# Surrogate-model predictions

[ML-r2SCAN+rVV10] Sc (0001) coating on CaZrO3 (001) (remark: this method failed a lab check): reversible work per unit area to separate the interface into two free surfaces = 2.19 J/m²
[ML-r2SCAN meta-GGA] Cr2Ti2O7 in C2/m, (20-1) surface: ionization potential = 6.02 eV
[ML-r2SCAN meta-GGA] TiRuIrGa(110) slab in F-43m: electron work function = 4.60 eV
[ML-r2SCAN+rVV10] IrN2O7 in Amm2: estimated VBM–CBM gap = 0.03 eV